According to ML-HSE06 with spin–orbit coupling, In0.125Ga0.875As0.625Sb0.375/Al0.3125Ga0.6875As0.8125Sb0.1875 on MgSe(110) (remark: this method failed a lab check) has a barrier height for electrons going from In₀.₁₂₅Ga₀.₈₇₅As₀.₆₂₅Sb₀.₃₇₅ to Al₀.₃₁₂₅Ga₀.₆₈₇₅As₀.₈₁₂₅Sb₀.₁₈₇₅ of 0.17 eV. According to ML-r²SCAN, triclinic Cs₂TeBrClF₄ in P1̄ has a K0 of 10.6 GPa. At the ML-r2SCAN+U level, monoclinic cerium niobate shows a predicted VBM–CBM gap of 1.20 eV. At the ML-r²SCAN level, hexagonal AlTi₆O₃ (0001) in P6₃/mmc shows a surface energy of 1.93 J m⁻². According to ML-r²SCAN, trigonal NaAg₂₃S₈F₈ (101̄3) in P3m1 has a surface energy of 0.35 J m⁻². At the ML-r2SCAN+rVV10 level, orthorhombic HfTiTl₈O₈ in Ima2 shows a K0 of 26.2 GPa. At the ML-r²SCAN level, cubic ScAg₄Zn₂ in Fm3̄m shows a shear elastic modulus of 25.5 GPa. According to ML-r²SCAN, Sr4AgSn3 in Pmm2 has a plasma frequency ωp of 2.14 eV. According to ML-r²SCAN, Ba in the Ag matrix (T = 400 K) has a ΔG_seg at grain boundaries of -1.46 eV. According to ML-r2SCAN and r2SCAN+rVV10, trigonal ordered Sr₀.₅Ca₂.₅Sb₂ in P3̄m1 has an ε(0) of 15.6. At the ML-r²SCAN level, monoclinic Rb₂AlTaO₅ in Cc shows a K0 of 71 GPa. According to ML-r²SCAN, rhombohedral BaCd(CO₃)₂ (101̄4) in R3̄ has a valence band maximum below the vacuum level of 5.93 eV. According to ML-r2SCAN with HSE06 band edges, a Hf dopant on an O site in tetragonal lutetium oxyfluoride (LuOF) in P4/nmm (growth conditions most conducive to defect formation) (remark: further charges may be stable) has a ΔHf (EF = E_VBM + Eg/2) of 2.26 eV. According to ML-r²SCAN, Fe₆₉Co₁₅Si₉Y₇ metallic glass (remark: a learned potential made the glass) has a ρ of 7.12 g/cm3. According to ML-HSE06 with spin–orbit coupling, the InAsP (P fraction 0.0625)/GaAsSb (Sb fraction 0.1875) heterojunction on InP(001) (remark: this method failed a lab check) has a barrier height for electrons going from InAs₀.₉₃₇₅P₀.₀₆₂₅ to GaAs₀.₈₁₂₅Sb₀.₁₈₇₅ of 0.36 eV. At the ML-r²SCAN level, monoclinic Mg₂₁Sm₂O₂₄ in P2/m shows a formation energy of -3.00 eV per atom.